Estimates for ideal, clean interfaces

| Formula | Method | Remark | Work of separation [J/m²] |
|---|---|---|---|
| tetragonal Sn(110)/tetragonal PbTiO3(210) | ML-estimated r²SCAN+rVV10 | this method failed a lab check: work of separation | 0.9 |
| rhombohedral TlBiTe2(0001)/tetragonal SnO2(110) | ML-estimated r²SCAN+rVV10 | - | 0.6 |
| tetragonal CoPt(101)/cubic RbHgF3(100) | ML-estimated r²SCAN+rVV10 | this method failed a lab check: work of separation | 1.6 |
| kagome CoSn(10-10)/α-BiNbO4(110) | ML-estimated r²SCAN+rVV10 | this method failed a lab check: work of separation | 1.4 |
| fcc Ac(100)/rhombohedral LaAlO3(01-12) | ML-estimated r²SCAN+rVV10 | this method failed a lab check: work of separation | 1.4 |
| cubic YZn(100)/bcc Nb(100) | ML-estimated r²SCAN+rVV10 | - | 3.3 |
| trigonal HfTe2(0001)/tetragonal LaOBr(001) | ML-estimated r²SCAN+rVV10 | this method failed a lab check: work of separation | 0.2 |
| corundum-type Al2O3(0001)/CuPd(110) interface | ML-estimated r²SCAN+rVV10 | this method failed a lab check: a work of adhesion's change between two substrates | 1.4 |
| Ni2Si(101)/Ce(001) interface | ML-estimated r²SCAN+rVV10 | this method has passed no lab check, and failed one on pairs that react | 3.5 |
| tetragonal PaAs2(001)/L10 NbIr(101) | ML-estimated r²SCAN+rVV10 | - | 2.9 |
| D0a TaNi3(010)/trigonal BaMg2P2(10-11) | ML-estimated r²SCAN+rVV10 | this method failed a lab check: work of separation | 2.3 |
| P-3m1 NiTe2(0001) on Pa-3 PdSb2(100) | ML-estimated r²SCAN+rVV10 | - | 0.7 |
| cubic HoTl(110)/tetragonal Ti3Ge(101) | ML-estimated r²SCAN+rVV10 | - | 2.6 |
| trigonal ZrSe2(0001)/tetragonal MgF2(110) | ML-estimated r²SCAN+rVV10 | - | 0.2 |
| hcp Os(0001)/cubic YB6(111) | ML-estimated r²SCAN+rVV10 | - | 3.7 |
| MoSi2-type TaNi2(110)/hexagonal VB2(10-11) | ML-estimated r²SCAN+rVV10 | - | 4.2 |